ML estimates for known or invented materials (not first-principles results):

At the ML-r2SCAN level, amorphous Si–La–Ti–O (26 at.% Si, 7.6 at.% La, 1 at.% Ti and 65.4 at.% O) (remark: a learned potential made the glass) shows an E_form of -3.10 eV/atom.

According to ML-r2SCAN, the CoPt3Sn4(10-1) surface (space group P2_1/m) has a vacuum work function of 4.49 eV.